Estimated by a model fitted to DFT

| Formula | Method | Remark | Result |
|---|---|---|---|
| I-42d ZnGeP2(100) on I-4 ZnGa2S4(100) | ML-predicted r²SCAN+rVV10 | - | work of separation per unit area 1.67 J/m2 |
| cubic Nb3Sn(110) grown on cubic BaZrO3(100) | ML-predicted r²SCAN+rVV10 | this method failed a lab check: work of separation | work of separation per unit area 2.06 J/m2 |
| tetragonal Hf2Ge(112) grown on hexagonal Cd(0001) | ML-predicted r²SCAN+rVV10 | - | work of separation per unit area 2.11 J/m2 |
| Imma Zn2SnO4(010) [spinel (110)] on F-43m NbRuSb(110) | ML-predicted r²SCAN+rVV10 | - | work of separation per unit area 2.93 J/m2 |
| tetragonal Ta2B(101) grown on cubic CsPbF3(100) | ML-predicted r²SCAN+rVV10 | this method failed a lab check: work of separation | work of separation per unit area 1.99 J/m2 |
| cubic LiBr(100) grown on cubic YNiBi(110) | ML-predicted r²SCAN+rVV10 | - | work of separation per unit area 0.49 J/m2 |
| cubic Nb3Al2C(110) grown on face-centered cubic Ni(110) | ML-predicted r²SCAN+rVV10 | - | work of separation per unit area 4.53 J/m2 |
| AlB2-type YSi2(10-10) grown on cubic Cu3Au(100) | ML-predicted r²SCAN+rVV10 | - | work of separation per unit area 3.19 J/m2 |
| Ru(0001) coating on TiAl-terminated antiperovskite-type Ti3AlC(111) | ML-predicted r²SCAN+rVV10 | this method has passed no lab check, and failed one on pairs that react | interface separation energy 5.37 J/m2 |
| P63/mmc Ti2AlC(0001) on I41/a CaZnF4(101) | ML-predicted r²SCAN+rVV10 | this method failed a lab check: work of separation | work of separation per unit area 2.88 J/m2 |
| hexagonal PdTe(10-10) grown on tetragonal WB(001) | ML-predicted r²SCAN+rVV10 | - | work of separation per unit area 1.44 J/m2 |
| tetragonal NbP(101) grown on L12 ThRh3(111) | ML-predicted r²SCAN+rVV10 | - | work of separation per unit area 3.75 J/m2 |
| monoclinic CuAl(10-1) grown on fcc Pd(100) | ML-predicted r²SCAN+rVV10 | - | work of separation per unit area 4.48 J/m2 |
| tetragonal TiAlN2(001) [rock salt (100)] grown on cubic GeTe(110) | ML-predicted r²SCAN+rVV10 | this method failed a lab check: work of separation | work of separation per unit area 1.39 J/m2 |
| P63/mmc AlTi4N3(0001) on P63mc ZnO(0001)A | ML-predicted r²SCAN+rVV10 | this method failed a lab check: work of separation | work of separation per unit area 4.68 J/m2 |
| tetragonal Ba2ZrO4(001) grown on trigonal MgI2(0001) | ML-predicted r²SCAN+rVV10 | - | work of separation per unit area 0.23 J/m2 |